Approximate values: calculated results with some random noise added.

For a pair made of Y substituting for Hf and a Si-on-Hf antisite defect in HfSiO4 (I41/amd, no. 141), approximate r²SCAN gives the (-/2-) CTL above the VBM as about 4.61 eV.
In the approximate HSE06 (Ansatz, on a learned potential's structure, coarse mesh) description of the Ru (10-11) grain boundary with O at interstitial site 2, the segregation energy per defect is -1.52 eV.
For B substituting for Si in plane 4 (site 1, 4 Si neighbors) at the a-Co0.50Si0.50/Si interface, sample 3, approximate r2SCAN (VASP, relaxed, k points: 4) gives the ΔSBH for electrons as 0.8 eV.
With the approximate HSE06 with spin–orbit coupling functional, the valence band offset (AlAs relative to GaAs) for the junction between AlAs and GaAs on GaAs0.8125P0.1875(001) works out to -0.6 eV.
The approximate HSE number for the (0/-) CTL above the VBM of Fe substituting for Ga in β-Ga2O3 (C2/m, no. 12) is about 3.48 eV.
This section concerns migration of the Ag_Pt–V_Pt pair in Pt, whose diffusivity activation energy E_A in approximate r²SCAN is about 1.9 eV.
Property: valence band offset (In0.875Al0.125Sb relative to In0.125Al0.1875Ga0.6875Sb); system: the junction between InxAl1−xSb (x = 0.875) and In0.125Al0.1875Ga0.6875Sb on In0.5625Al0.4375Sb(001); approximate HSE06 with spin–orbit coupling value: 0.03 eV.
For reference, the approximate HSE (+/0) CTL below the CBM for In on Ga's site next to Mg on Ga's site in β-Ga2O3 (C2/m) is about 3.7 eV.
Within approximate PBE0, the (+/0) CTL above the VBM for La on Zr's site next to Y on Zr's site in ZrSiO4 (I41/amd) (remark: a lower state of La_Zr–Y_Zr(+1) may be missing) comes to about 0.4 eV.
With exchange and correlation described by approximate r²SCAN, the highest transition-state energy among solute hops for migration of the W_Rh–V_Rh pair in Rh is about 1.9 eV.
Method: approximate HSE; property: (3+/2+) CTL above the VBM; structure: a pair made of a N self-interstitial and Y substituting for Al in AlN; value: 0.70 eV.
Result for a substitutional C impurity (As or P site) at the In0.5Ga0.5P/GaAs(001) interface (0.78×10¹⁴ per cm²), approximate r²SCAN level, impurity segregation energy (interface minus bulk GaAs): 0.0 eV.
Within the approximate r²SCAN approximation, the monovacancy formation energy for migration of the In_Al–V_Al pair in Al takes the value 0.8 eV.
Our approximate r2SCAN+rVV10 with HSE06 band edges estimate of the Φ_Bn for the Pm-3m HfRu(110)/F-43m CdTe(110) interface (remark: this method failed a lab check: a barrier's change between two metals on one substrate) is -0.28 eV.
The approximate HSE06 with spin–orbit coupling value of the dopant segregation energy referenced to the bulk for the S-on-Si substitution with 6 Ti and 3 Si neighbours in the film of the a-Ti0.50Si0.50-on-Si contact (site 9, sample 1) is -2.34 eV.
System: a pair made of a substitutional P impurity and a substitutional In impurity in Si; functional: approximate r²SCAN; lowest obtained energy ΔE_min at 4.52 Å defect spacing and charge 0, measured from the closest-pair configuration: about 0.47 eV.
When a pair made of Mg substituting for Si and C substituting for O in alpha-quartz SiO2 (remark: C_O–Mg_Si(-3) may not be converged) is treated with approximate PBE0, the association energy (C_O^{-} + Mg_Si^{2-} ⇌ (C_O-Mg_Si)^{3-}, positive = bound) is -1.62 eV.
